Y2CuRu3 (R-3m, no. 166) / ML-r2SCAN / interband ε_2 at 1.25 eV: 49.4
RuScSi (P4/nmm, no. 129) / ML-r2SCAN / interband ε_2 at 1.25 eV: 18.6
SrAu2Zn (Cmce, no. 64) / ML-r2SCAN / interband ε_2 at 1.25 eV: 26.2
Y6AgGa (I4/mmm, no. 139) / ML-r2SCAN / interband ε_2 at 1.25 eV: 26.5